Estimates from a network trained on simulations (not simulated directly)

ML-r²SCAN, with HSE06's ε∞ gives ScAlTiO5 in Pnma a low-frequency dielectric constant of 15.3.
ML-r²SCAN predicts that Li4PtGeO6 in #5 has a low-frequency dielectric constant of 13.5.
ML-r²SCAN+U and HSE06 predicts that Ca2MnMoO6 in #225 has a low-frequency dielectric constant of 47.9.
ML-r²SCAN gives Ag2ZnTiO4 in #82 a low-frequency dielectric constant of 11.4.
ML-r²SCANh gives SrGd2BeO5 in #62 a low-frequency dielectric constant of 20.5.
ML-r²SCAN+rVV10 and HSE06 gives RbDyZnSe3 in #63 a low-frequency dielectric constant of 10.5.
ML-r²SCAN and r²SCAN+rVV10 gives InPSe2S2 in #2 a low-frequency dielectric constant of 8.8.
ML-r²SCAN predicts that Cs2RbOsO4 in C2 has a low-frequency dielectric constant of 9.0.
ML-r²SCAN and r²SCAN+rVV10 gives SrEr2S4 in #63 a low-frequency dielectric constant of 15.8.
ML-r²SCAN gives CsZnF3 in Pm-3m a low-frequency dielectric constant of 8.7.
ML-r²SCAN gives KNa2BO3 in #62 a low-frequency dielectric constant of 7.0.
ML-r²SCAN+U and HSE06 predicts that C7H10CoN2O11 in #2 has a low-frequency dielectric constant of 4.87.
ML-r²SCAN+rVV10 predicts that Sr3ScP3 in #161 has a low-frequency dielectric constant of 17.4.
ML-r²SCAN and HSE06 gives Bi2O2F3 in C2/c a low-frequency dielectric constant of 29.1.
ML-r²SCAN, with HSE06's ε∞ gives NpTaO4 in #15 a low-frequency dielectric constant of 23.5.
ML-r²SCAN+U and HSE06 predicts that CaTi4(AsO4)6 in #2 has a low-frequency dielectric constant of 16.8.